Approximate values from a learned model for materials that may not exist (not calculations)

Al2 B6 O20 V5 [No. 15], temperature: 300 K; ML-r2SCAN+U; lattice thermal conductivity κ_pure of isotopically pure material: 16.4 W/m-K